Estimates, from a fitted model

Each compound, then its ML-estimated static dielectric constant
Ge0.05Si0.95C is 9.8
AgTa0.27Nb0.73O3 is 275